- amorphous Li49Si29Ti22 oxide: ML-r2SCAN+rVV10 (remark: a learned potential made the glass) mass density (ρ) 2.78 g/cm3